Machine-learning estimates, not calculations

Within ML-HSE06, a Sr–Al defect pair (Sr(Hf)–Al(Hf)) in monoclinic hafnium oxide in P21/c is found to have a pair binding energy (EF at the CBM, isolated defects minus complex) of 0.22 eV.